Machine-learning estimates, not calculations

ML-r2SCAN+rVV10 run on Nb2O5 (001) on GdVO4 (100) finished: work per unit area to separate the interface into two free surfaces = 1.33 J/m²
ML-r2SCAN+rVV10 run on NiAl (110) on SrPd2 (100) finished: work per unit area to separate the interface into two free surfaces = 2.61 J/m²
ML-r2SCAN+rVV10 run on P4/nmm LaSF(101) on Fm-3m MgO(100) finished: work per unit area to separate the interface into two free surfaces = 0.5 J/m²
ML-r2SCAN+rVV10 run on Ca(111) on Sc-ended ScB2(11−21) (aluminium diboride structure) (remark: this method has passed no lab check, and failed one on pairs that react) finished: reversible work per unit area to separate the interface into two free surfaces = 1.36 J/m²
ML-r2SCAN+rVV10 run on Si (111) on CaIr2P2 (0001) finished: work per unit area to separate the interface into two free surfaces = 2.8 J/m²
ML-r2SCAN+rVV10 run on I4/m Ti5Te4(110) on P63/mmc Cd(10-11) finished: work per unit area to separate the interface into two free surfaces = 0.81 J/m²
ML-r2SCAN+rVV10 run on ScPd3 (111) on CaCd2P2 (0001) (remark: this method failed a lab check: work of separation) finished: work per unit area to separate the interface into two free surfaces = 1.71 J/m²
ML-r2SCAN+rVV10 run on BaSnO3 (100) on KN3 (001) finished: work per unit area to separate the interface into two free surfaces = 0.67 J/m²
ML-r2SCAN+rVV10 run on Ca (001)/C-terminated Ti3AlC (001) stack (remark: this method has passed no lab check, and failed one on pairs that react) finished: reversible work per unit area to separate the interface into two free surfaces = 1.56 J/m²
ML-r2SCAN+rVV10 run on hexagonal NbN (10-10) on TiSi2 (010) (Fddd) finished: work per unit area to separate the interface into two free surfaces = 2.28 J/m²
ML-r2SCAN+rVV10 run on LaCu2 (10-11) on PdTe (0001) finished: work per unit area to separate the interface into two free surfaces = 2.38 J/m²
ML-r2SCAN+rVV10 run on SrBi2Ta2O9 (100) on CaTiO3 (100) finished: work per unit area to separate the interface into two free surfaces = 1.24 J/m²
ML-r2SCAN+rVV10 run on Zr (0001)/B-terminated AlB2 (0001) stack (remark: this method has passed no lab check, and failed one on pairs that react) finished: reversible work per unit area to separate the interface into two free surfaces = 5.23 J/m²
ML-r2SCAN+rVV10 run on Zr5Si3 (10-10) on Mo2N (100) finished: work per unit area to separate the interface into two free surfaces = 3.59 J/m²
ML-r2SCAN+rVV10 run on TiC (100) on PdSb2 (100) finished: work per unit area to separate the interface into two free surfaces = 1.01 J/m²
ML-r2SCAN+rVV10 run on NiMnSb (110) on Nb2Se3 (10-1) finished: work per unit area to separate the interface into two free surfaces = 0.99 J/m²
ML-r2SCAN+rVV10 run on Fd-3m LaNi2(111) on P213 CoSi(100) finished: work per unit area to separate the interface into two free surfaces = 2.9 J/m²
ML-r2SCAN+rVV10 run on CdTe (110) on CoF2 (100) finished: work per unit area to separate the interface into two free surfaces = 0.47 J/m²
ML-r2SCAN+rVV10 run on TiGa3 (112) on CaSb2O6 (10-12) (remark: this method failed a lab check: work of separation) finished: work per unit area to separate the interface into two free surfaces = 1.92 J/m²
ML-r2SCAN+rVV10 run on TiGe2 (111) on AlB2 (0001) finished: work per unit area to separate the interface into two free surfaces = 1.9 J/m²
ML-r2SCAN+rVV10 run on Nb5Te4 (110) on SiO2 (100) (I-42d) (remark: this method failed a lab check: work of separation) finished: work per unit area to separate the interface into two free surfaces = 1.12 J/m²
ML-r2SCAN+rVV10 run on Au (001)/NbB (111) stack (remark: this method has passed no lab check, and failed one on pairs that react) finished: reversible work per unit area to separate the interface into two free surfaces = 3.32 J/m²
ML-r2SCAN+rVV10 run on Sn (100) on Cu3NbSe4 (110) (remark: this method failed a lab check: work of separation) finished: work per unit area to separate the interface into two free surfaces = 0.72 J/m²
ML-r2SCAN+rVV10 run on W (110)/MoSi2 (001) stack (remark: this method has passed no lab check, and failed one on pairs that react) finished: reversible work per unit area to separate the interface into two free surfaces = 4.83 J/m²
ML-r2SCAN+rVV10 run on NiSi2 (111) on NbIr (110) finished: work per unit area to separate the interface into two free surfaces = 3.87 J/m²
ML-r2SCAN+rVV10 run on P63/mcm Ti5Si3(10-11) on Fm-3m YB12(110) finished: work per unit area to separate the interface into two free surfaces = 4.53 J/m²
ML-r2SCAN+rVV10 run on Zn (0001) on NbAs (103) finished: work per unit area to separate the interface into two free surfaces = 1.21 J/m²
ML-r2SCAN+rVV10 run on CaO (100) on Rb2PtCl6 (110) finished: work per unit area to separate the interface into two free surfaces = 0.27 J/m²
ML-r2SCAN+rVV10 run on Na (110) on PtGe (001) finished: work per unit area to separate the interface into two free surfaces = 1.58 J/m²
ML-r2SCAN+rVV10 run on Ag (111) on MgAl2O4 (111) (remark: this method failed a lab check: work of separation) finished: work per unit area to separate the interface into two free surfaces = 1.68 J/m²
ML-r2SCAN+rVV10 run on TiAl3 (101) on Zr5Te6 (10-10) finished: work per unit area to separate the interface into two free surfaces = 1.88 J/m²
ML-r2SCAN+rVV10 run on TaAs (101) on Ti2GaC (10-10) finished: work per unit area to separate the interface into two free surfaces = 1.88 J/m²